Task: estimate the ML-r2SCAN with HSE06 band edges result for antisite Ga on the Cu sublattice (Ga_{Cu}) in CuGaO2 in No. 194 (at the chemical potential limit most favorable to the defect) (remark: further charges may be stable).
Answer: formation energy with Fermi level in mid gap 3.0 eV

Task: estimate the ML-r2SCAN+rVV10 with HSE06 band edges result for AgMg(110) on AlPO4(10−12) (berlinite structure).
Answer: electron barrier 2.2 eV

Task: estimate the ML-HSE06 + spin-orbit coupling result for the CdxMg1−xSe (x = 0.5)/Al0.875Ga0.125As0.4375Sb0.5625 heterojunction on InP(110) (remark: this method failed a lab check).
Answer: hole barrier from the first layer into the second -1.5 eV

Task: estimate the ML-r2SCAN+rVV10 with HSE06 band edges result for the monolayer ZrS2/CoSi2(111) interface (remark: this method failed a lab check).
Answer: electron barrier 0.4 eV